Rough figures, taken from calculations and perturbed at random

With approximate HSE06 hybrid DFT, we obtain for Y substituting for Hf adjacent to Ta substituting for Hf in monoclinic ordered Hf0.5Zr0.5O2 (space group Pc) (alloy in an ordered configuration) (remark: some electrons of Ta_Hf–Y_Hf(-4) may be the host's own; some electrons of Ta_Hf–Y_Hf(-5) may be the host's own; Ta_Hf–Y_Hf(-5) may not be converged) a transition level above valence band (-4/-5) of 5.15 eV.
With approximate r2SCAN meta-GGA, we obtain for Hf-vacancy-assisted migration of Hf-site Ta in monoclinic HfO2 (space group P21/c) (monoclinic, q=-3) a migration barrier (along [0 0 1]) of 3.38 eV.